Output of a DFT surrogate for possibly hypothetical materials.

[ML-r2SCAN+rVV10 shifted to the HSE06 gap] Ge12H14PdN4O10 (P-1): refractive index n (λ → ∞) = 1.88
[ML-r2SCAN shifted to the HSE06 gap] CuNbO3 (C2/m): refractive index n (λ → ∞) = 2.31